Estimates, from a fitted model

ML-estimated direct gap [eV]
ordered Cd0.5Hg1.5C3Se3P3Cl = 2.59
NaHoSe2 = 3.75
Si3As3Rh = 1.38
Bi1.98Pd0.02Te3 = 0.12